Approximate values: calculated results with some random noise added.

Checked the approximate r²SCAN+rVV10 with HSE06 band edges band offset VBM(InN) − VBM(AlInAs2) for P63mc InN(11-20) on P-4m2 AlInAs2(001) [zincblende (100)] and got about -0.5 eV.
In the approximate r²SCAN+rVV10 with HSE06 band edges description of yttrium oxyfluoride (0001) [R-3m] with a lead telluride (100) [Fm-3m] overlayer, the band offset VBM(PbTe) − VBM(YOF) is 2.81 eV.
For La4Ti3O12(10-14) [R-3] with a sodium azide (01-12) [R-3m] overlayer, the band offset VBM(NaN3) − VBM(La4Ti3O12) expected from approximate r²SCAN+rVV10 with HSE06 band edges is about 0.61 eV.
We report the approximate r²SCAN+rVV10 with HSE06 band edges band offset VBM(AlGaAs2) − VBM(CdS) for P-4m2 AlGaAs2(100) [zincblende (110)] on P63mc CdS(11-20) as about 1.11 eV.
The approximate r²SCAN+rVV10 with HSE06 band edges data give the band offset VBM(Sc2O2S) − VBM(CrGeTe3) for chromium germanium telluride (0001) [R-3] with a scandium oxysulfide (0001) [P63/mmc] overlayer as about -0.94 eV.
